{"compound": "Ba8Ni2Rh", "space_group": "C2/m", "method": "ML-r2SCAN+rVV10", "imaginary part of the dielectric constant due to interband transitions at 0.75 eV": 29}
{"compound": "Ca4Al3Zn12Pd2Pt2", "space_group": "I4mm", "method": "ML-r2SCAN", "imaginary part of the dielectric constant due to interband transitions at 0.75 eV": 67}
{"compound": "ZrNbPC", "space_group": "P-3m1", "method": "ML-r2SCAN", "imaginary part of the dielectric constant due to interband transitions at 0.75 eV": 46}
{"compound": "Sr4CoGe", "space_group": "C2/c", "method": "ML-r2SCAN", "imaginary part of the dielectric constant due to interband transitions at 0.75 eV": 21}
{"compound": "Zr4GaSnC2", "space_group": "P-6m2", "method": "ML-r2SCAN", "imaginary part of the dielectric constant due to interband transitions at 0.75 eV": 31}
{"compound": "HfMoBe2", "space_group": "R32", "method": "ML-r2SCAN", "imaginary part of the dielectric constant due to interband transitions at 0.75 eV": 57}
{"compound": "Hg2TeSrAs4", "space_group": "I-4", "method": "ML-r2SCAN+rVV10", "imaginary part of the dielectric constant due to interband transitions at 0.75 eV": 4.3}
{"compound": "MoLaGe2", "space_group": "Amm2", "method": "ML-r2SCAN", "imaginary part of the dielectric constant due to interband transitions at 0.75 eV": 32}
{"compound": "Ca8U15Re9P24C6", "space_group": "P4/mbm", "method": "ML-r2SCAN", "imaginary part of the dielectric constant due to interband transitions at 0.75 eV": 28}
{"compound": "Hf6In11S18", "space_group": "I-4", "method": "ML-r2SCAN", "imaginary part of the dielectric constant due to interband transitions at 0.75 eV": 6}
{"compound": "BaNiMn", "space_group": "P213", "method": "ML-r2SCAN", "imaginary part of the dielectric constant due to interband transitions at 0.75 eV": 28}
{"compound": "Sr2Zr4As6Rh9", "space_group": "P4/mbm", "method": "ML-r2SCAN", "imaginary part of the dielectric constant due to interband transitions at 0.75 eV": 32}
{"compound": "Cu4Tm3Sb", "space_group": "Pmm2", "method": "ML-r2SCAN", "imaginary part of the dielectric constant due to interband transitions at 0.75 eV": 42}
{"compound": "Y2MnGa3", "space_group": "P63/mmc", "method": "ML-r2SCAN", "imaginary part of the dielectric constant due to interband transitions at 0.75 eV": 39}
{"compound": "Ba2NiBiSn4", "space_group": "Pca2_1", "method": "ML-r2SCAN", "imaginary part of the dielectric constant due to interband transitions at 0.75 eV": 32}
{"compound": "Th2AlB", "space_group": "R3m", "method": "ML-r2SCAN", "imaginary part of the dielectric constant due to interband transitions at 0.75 eV": 56}
{"compound": "Zr2HfPd3", "space_group": "Immm", "method": "ML-r2SCAN", "imaginary part of the dielectric constant due to interband transitions at 0.75 eV": 47}
{"compound": "MoRhPd2", "space_group": "P4/mmm", "method": "ML-r2SCAN", "imaginary part of the dielectric constant due to interband transitions at 0.75 eV": 83}
{"compound": "CeRh2", "space_group": "C2221", "method": "ML-r2SCAN", "imaginary part of the dielectric constant due to interband transitions at 0.75 eV": 62}
{"compound": "LaSc4Rh5", "space_group": "P4/mmm", "method": "ML-r2SCAN", "imaginary part of the dielectric constant due to interband transitions at 0.75 eV": 59}
{"compound": "NaCa9Bi15Au6", "space_group": "C2/m", "method": "ML-r2SCAN+rVV10", "imaginary part of the dielectric constant due to interband transitions at 0.75 eV": 38}
{"compound": "La2RhGa3", "space_group": "P63/mmc", "method": "ML-r2SCAN", "imaginary part of the dielectric constant due to interband transitions at 0.75 eV": 41}
{"compound": "Sr4PdPt", "space_group": "P4/mmm", "method": "ML-r2SCAN", "imaginary part of the dielectric constant due to interband transitions at 0.75 eV": 23}
{"compound": "AgCu3", "space_group": "Cmcm", "method": "ML-r2SCAN", "imaginary part of the dielectric constant due to interband transitions at 0.75 eV": 7}